Task: estimate the ML-r²SCAN+rVV10 shifted to the HSE06 gap result for NdOBr in P4/nmm.
Answer: theoretical maximum power conversion efficiency of a 0.5 μm thick solar cell from direct absorption 0.0 %

Task: estimate the ML-r²SCAN with spin–orbit coupling result for Al2O5Sr4Te2 in P4/mbm, No. 127.
Answer: valence-band spin-splitting energy 0.00 meV